* MnAlSi(2-1-11) in P3212, from the bulk band edges: ML-hybrid DFT (HSE06) electron affinity 3.43 eV